# Learned estimates of DFT results for real and hypothetical materials (not first-principles results)

ML-r²SCAN with HSE06 band edges run on CaMgSn2N4 (R-3m), interstitial N (remark: further charges may be stable) finished: acceptor level (-1/0) above E_v = 2.10 eV
ML-r²SCAN+U run on Cs3F15FeMg2Ni2Pd (#74) finished: modulus of rigidity = 31.6 GPa
ML-r²SCAN+rVV10 run on SrTl2Sb2O9 (I4/mmm), (105) surface finished: ionisation energy = 6.77 eV
ML-DFT-HSE06 run on F6TiY (#2) finished: electronic part of the relative permittivity (ε_el) = 2.06
ML-DFT-HSE06 run on Ac2BiPb (#141) finished: estimated E_gap = 0.00 eV
ML-DFT-r2SCAN run on MoIr on AlGaAs2(110) finished: interfacial energy γ = 1.19 J/m2
ML-r²SCAN+rVV10 run on La2Sc7Cr3S18 (P21/c) finished: direction-averaged coefficient of linear thermal expansion (CLTE) at 300 K = 9.9 ppm/K
ML-DFT-r2SCAN run on Ac3Ni3S3Se2Te (#1) finished: modulus of rigidity = 32.2 GPa